Rough figures, taken from calculations and perturbed at random

rhombohedral perovskite LaAlO3, Si replacing an Al atom beside Ca replacing a La atom by approximate HSE06 -> +1/0 thermodynamic level below the CBM 5.44 eV
zinc-blende GaP, substitutional S on the P site adjacent to H at an interstitial site by approximate HSE06 -> distance of the +2/0 level below the conduction band 1.81 eV
HfO2 in Pca21, lanthanum in place of one hafnium atom by approximate HSE06 -> transition level below conduction band (0/-1) 4.78 eV